Rough figures, taken from calculations and perturbed at random.

The approximate r2SCAN with HSE06 band edges result for the electron barrier of the CoGa3/AlP (001) contact (remark: this method failed its lab check) is about 0.5 eV.
The electron barrier obtained with approximate r2SCAN with HSE06 band edges for the YRh2/GaN (0001) contact (remark: this method failed its lab check) is about 1.86 eV.
Q: What is the approximate r2SCAN+rVV10 with HSE06 band edges electron barrier for Pm-3m ScRh3(100) on F-43m TiPtGe(100) (remark: this method failed a lab check: a barrier's change between two metals on one substrate)? A: 1.49 eV.
Approximate r2SCAN with HSE06 band edges | the YB12/CdZnTe2 (001) contact (remark: this method failed its lab check) | electron barrier | 0.5 eV
Going by approximate r2SCAN+rVV10 with HSE06 band edges, the electron barrier for V(110) on SrF2(110) (fluorite structure) should be 2.2 eV.
Within the approximate r2SCAN+rVV10 with HSE06 band edges approximation, the electron barrier for a TiSi2 (010) (Fddd) contact on rhombohedral YOF (0001) (remark: this method failed a lab check: a barrier's change between two metals on one substrate) takes the value 2.1 eV.
Here the electron barrier for a-HfO2 in contact with single-layer MoS2 (remark: a learned potential made the glass; this method failed its lab check) is given by approximate r2SCAN with hybrid band edges as about 2.6 eV.
Applied to the MoRh3/AlAs (001) contact (remark: this method failed its lab check), approximate r2SCAN with HSE06 band edges gives the electron barrier as about 1.19 eV.
Turning to the Pd/ZnS (110) contact (remark: this method failed a lab check: a barrier's change between two contacts on one III–V crystal; this method failed a lab check: a barrier's change between two nitrides or other such compounds on Si or Ge), the approximate r2SCAN with HSE06 band edges electron barrier amounts to 1.82 eV.
At the approximate r2SCAN with HSE06 band edges level, the electron barrier for the LaSi/SiGe (110) contact is about 0.45 eV.
We report the approximate r2SCAN+rVV10 with HSE06 band edges electron barrier for Fd-3m ZrW2(100) on Cmcm InI(010) (remark: this method failed a lab check: a barrier's change between two metals on one substrate) as 0.7 eV.
Question: For the HfSi2/GaSb (100) contact (remark: this method failed a lab check: a barrier's change between two contacts on one III–V crystal; this method failed a lab check: a barrier's change between two nitrides or other such compounds on Si or Ge), what is the electron barrier in approximate r2SCAN with HSE06 band edges? Answer: about -0.3 eV.
Within the approximate r2SCAN with HSE06 band edges approximation, the electron barrier for the C49-TiSi2/Si (100) contact, with La segregated at the interface (remark: this method failed its lab check) takes the value -0.1 eV.
The approximate r2SCAN with HSE06 band edges electron barrier for the Nb3Ga/3C-SiC (100) contact (remark: this method failed its lab check) is about 0.12 eV.
